a-Se80Ge12S8
functional: ML-r²SCAN
remark: a learned potential made the glass
static dielectric constant: 8

CaxPb1−xTiO3 (x = 0.5)/PbGeO3 interface grown on CaTiO3(001)
functional: an ML model of a dielectric-dependent hybrid + spin-orbit coupling
remark: this method failed a lab check
electron barrier from the first layer into the second: -1.8 eV

Pt3Ba on an amorphous ZrO2 substrate
functional: ML-r²SCAN
remark: a learned potential made the glass
unrelaxed work of separation: 1.7 J/m²

In0.0625Ga0.9375As0.625P0.375/In0.5Ga0.5As on GaP(110)
functional: ML-HSE06 + spin-orbit coupling
remark: this method failed a lab check
electron barrier from the first layer into the second: -0.5 eV